Machine-learning estimates, not calculations

crystal  theory  remark  result
Fm-3m HoS(100) on I41/a SrMoO4(001)  surrogate r2SCAN+rVV10  this method failed a lab check: work of separation  work of separation (WoS) 1.39 J m⁻²
TiRe(100) [Pm-3m]/B(01-12) [R-3m]  surrogate r2SCAN+rVV10  this method failed a lab check: work of separation  work of separation (WoS) 5.43 J m⁻²
Fd-3m MgCu2(111) on I222 Ag2BaSnSe4(010)  surrogate r2SCAN+rVV10  this method failed a lab check: work of separation  work of separation (WoS) 1.38 J m⁻²
TaAs2(10-1) [C2/m]/Ti5Al2C3(0001) [R-3m]  surrogate r2SCAN+rVV10  -  work of separation (WoS) 3.38 J m⁻²
Pt3Si(11-1) [C2/m]/Ni(111) [Fm-3m]  surrogate r2SCAN+rVV10  -  work of separation (WoS) 3.88 J m⁻²
Pb(111) coating on LiCl(110) (rock salt structure)  surrogate r2SCAN+rVV10  this method failed a lab check: a work of adhesion's change between two substrates  interfacial cleavage energy 0.27 J m⁻²
Zr2InN(0001) [P6_3/mmc]/Cu(111) [Fm-3m]  surrogate r2SCAN+rVV10  -  work of separation (WoS) 4 J m⁻²
ZrTe2(0001) [P-3m1]/Y3Ge4(001) [Cmcm]  surrogate r2SCAN+rVV10  -  work of separation (WoS) 0.93 J m⁻²
TaSi2(10-10) [P6_422]/Ru(10-10) [P6_3/mmc]  surrogate r2SCAN+rVV10  -  work of separation (WoS) 4.78 J m⁻²
Al(111) [Fm-3m]/Li3P(10-10) [P6_3/mmc]  surrogate r2SCAN+rVV10  this method failed a lab check: work of separation  work of separation (WoS) 0.66 J m⁻²
V3Si(110) [Pm-3n]/BaHBr(001) [P4/nmm]  surrogate r2SCAN+rVV10  this method failed a lab check: work of separation  work of separation (WoS) 0.64 J m⁻²
P63/mmc Tl(0001) on Fm-3m ZrB12(110)  surrogate r2SCAN+rVV10  -  work of separation (WoS) 1.52 J m⁻²
P6/mmm NdGa2(0001) on P63/mmc TaS2(0001)  surrogate r2SCAN+rVV10  -  work of separation (WoS) 2.42 J m⁻²
BaSb2O6(11-20) [P-31m]/PtF4(010) [Fdd2]  surrogate r2SCAN+rVV10  -  work of separation (WoS) 1.27 J m⁻²
HfTe3(001) [P2_1/m]/TaN(100) [Fm-3m]  surrogate r2SCAN+rVV10  -  work of separation (WoS) 1.22 J m⁻²
TiSi2(111) [Fddd]/PtSb(10-10) [P6_3/mmc]  surrogate r2SCAN+rVV10  -  work of separation (WoS) 1.84 J m⁻²
Ca(111) on Sr-ended SrHfO3(101) (orthorhombic perovskite structure)  surrogate r2SCAN+rVV10  this method failed a lab check: a work of adhesion's change between two substrates  interfacial cleavage energy 0.98 J m⁻²
NbGa3(112) [I4/mmm]/CuAlS2(110) [I-42d]  surrogate r2SCAN+rVV10  this method failed a lab check: work of separation  work of separation (WoS) 1.2 J m⁻²
SrPd2(100) [Fd-3m]/HfRu(100) [Pm-3m]  surrogate r2SCAN+rVV10  -  work of separation (WoS) 3.59 J m⁻²
Cr3C2(001) [Pnma]/ZnGeP2(100) [I-42d]  surrogate r2SCAN+rVV10  this method failed a lab check: work of separation  work of separation (WoS) 3.06 J m⁻²
Na(110) on PbF2(110) (fluorite structure)  surrogate r2SCAN+rVV10  this method failed a lab check: a work of adhesion's change between two substrates  interfacial cleavage energy 0.6 J m⁻²
LaZn(111) [Pm-3m]/CuAlS2(103) [I-42d]  surrogate r2SCAN+rVV10  this method failed a lab check: work of separation  work of separation (WoS) 1.92 J m⁻²
Im-3m Na(100) on I4/mcm CsN3(112)  surrogate r2SCAN+rVV10  this method failed a lab check: work of separation  work of separation (WoS) 0.4 J m⁻²
Mg(0001) [P6_3/mmc]/LaAsTe(001) [Pnma]  surrogate r2SCAN+rVV10  this method failed a lab check: work of separation  work of separation (WoS) 0.85 J m⁻²
Fm-3m Li2S(110) on Fm-3m SrPo(100)  surrogate r2SCAN+rVV10  -  work of separation (WoS) 0.35 J m⁻²
Rh(110) [Fm-3m]/TaTe4(100) [P4/mcc]  surrogate r2SCAN+rVV10  -  work of separation (WoS) 2.32 J m⁻²
Ru(0001) on Pd2Si(10−11) (Fe2P structure)  surrogate r2SCAN+rVV10  this method has passed no lab check, and failed one on pairs that react  interfacial cleavage energy 3.61 J m⁻²
PbO(100) [Pbcm]/Ca2Ga2O5(010) [Ima2]  surrogate r2SCAN+rVV10  -  work of separation (WoS) 0.49 J m⁻²
Li3N(10-10) [P6/mmm]/Gd3NbO7(010) [Cmcm]  surrogate r2SCAN+rVV10  -  work of separation (WoS) 1.44 J m⁻²
MnBi(10-10) [P6_3/mmc]/Co(111) [Fm-3m]  surrogate r2SCAN+rVV10  -  work of separation (WoS) 2.45 J m⁻²
SnO2(100) [P4_2/mnm]/Sr3Ti2O7(001) [I4/mmm]  surrogate r2SCAN+rVV10  -  work of separation (WoS) 0.78 J m⁻²
P63/mmc Ta4AlC3(0001) on I4/mmm MoSi2(110)  surrogate r2SCAN+rVV10  -  work of separation (WoS) 4.92 J m⁻²